crystal  space group  functional  strongest infrared line's intensity [km/mol]
Mg2CdS3  Cmc21  ML-r2SCAN  419
KLuC2O6  C2/c  ML-r2SCAN  3173
Ba2GaV2O9H  P21/m  ML-r2SCAN+U and HSE06  2211
AlO (aluminium(II) oxide)  P41212  ML-r2SCAN  477
Au3AsO3  R3c  ML-r2SCAN  869
Sr2SnO4  I4/mmm  ML-r2SCAN  1242
magnesium hafnium tin oxide Mg2HfSnO6  P21/c  ML-r2SCAN  1084
SrAsP  C2  ML-r2SCAN  104
Ca2Se3S  P1  ML-r2SCAN+rVV10 and r2SCAN  257
YZnIn2Co2 intermetallic  F-43m  ML-r2SCAN  989
Ba2TiO4 (dibarium titanate)  I4/mmm  ML-r2SCAN  4357
SiV4O12  C2  ML-r2SCAN  5763
Mg(BF4)2  C2/m  ML-r2SCAN+rVV10 and r2SCAN  1526
LaCuSeS  P3m1  ML-r2SCAN  581
Pb6Sb6S17  P21212  ML-r2SCAN+rVV10 and r2SCAN  2610
magnesium niobium oxide MgNbO2  Fd-3m  ML-r2SCAN+U and HSE06  1320
NaNdO2  R-3m  ML-r2SCAN+rVV10 and r2SCAN  1820
zinc vanadium fluoride ZnVF6  C2/m  ML-r2SCAN+U and HSE06  968
MgIn2F8  C2/m  ML-r2SCAN+rVV10 and r2SCAN  544
Ag8Ga7AlSe8S8  P1  ML-r2SCAN+rVV10 and r2SCAN  689
AmSbO(BO3)  Pnma  ML-r2SCAN+U and HSE06  1660
magnesium scandium oxide Mg2Sc2O5  C2/m  ML-r2SCAN  1746
Cd2Si3Se6S2  P2  ML-r2SCAN+rVV10 and r2SCAN  774
Mo4Ni3Cu4MgO20  C2/c  ML-r2SCAN  3661